formula & symmetry & system & functional & remark & result \\
\hline
InN/InAlN (25% In) interface (substrate: AlN(0001)) & - & - & ML-HSE06 with spin–orbit coupling & this method failed a lab check & electron barrier from the first layer into the second 1.30 eV \\
InGaSb (25% In)/Al0.4375Ga0.5625As0.25Sb0.75 interface (substrate: Zn0.5625Cd0.4375Se(001)) & - & - & ML-HSE06 with spin–orbit coupling & this method failed a lab check & electron barrier from the first layer into the second 0.25 eV \\
Fm-3m LiI(100) on Pnnm FeP2(101) & - & - & ML-r2SCAN+rVV10 with HSE06 band edges & - & valence offset (film less substrate) -1.35 eV \\
Sn3S2 & #155 & interchange of one Sn atom and one S atom, charge: 0 & ML-r²SCAN & - & energy to exchange two nearby atoms 1.50 eV \\